Machine-learning estimates, not calculations

orthorhombic YF3, migration of the iron interstitial, charge state +1 by surrogate HSE06 hybrid DFT -> migration barrier 1.06 eV
diamond cubic Si (Fd-3m), interstitial Li next to interstitial Mn by ML-estimated HSE06 hybrid DFT -> E_bind (Li_{i}^+ + Mn_{i}^0 → (Li_{i}–Mn_{i})^+, energy released on pairing) 0.3 eV
2H-WSe2, complex of molybdenum at the tungsten position and strontium at the tungsten position by surrogate HSE06 hybrid DFT (remark: shallow levels aren't counted) -> (0/-) charge transition level above the VBM 0.53 eV
zinc-blende AlAs, migration of the helium interstitial, charge state 0 by ML-r2SCAN meta-GGA -> migration barrier 0.82 eV
zinc-blende GaAs (F-43m), complex of silicon at the arsenic position and titanium at the gallium position by ML-HSE06 hybrid DFT -> E_bind (E_F at the VBM, energy released on pairing) 0.5 eV
monoclinic HfO2, complex of selenium at the oxygen position and yttrium at the hafnium position by ML-predicted HSE06 hybrid DFT -> E_bind (E_F at the CBM, energy released on pairing) 0.14 eV
2H-MoS2 (P63/mmc), O on S's site next to Y on Mo's site by ML-estimated HSE06 hybrid DFT (remark: shallow levels aren't counted) -> (-/2-) charge transition level above the VBM 0.78 eV
monoclinic ZrO2, complex of barium at the zirconium position and a nitrogen interstitial defect by ML-estimated HSE06 hybrid DFT -> E_bind (E_F at the CBM, energy released on pairing) -0.46 eV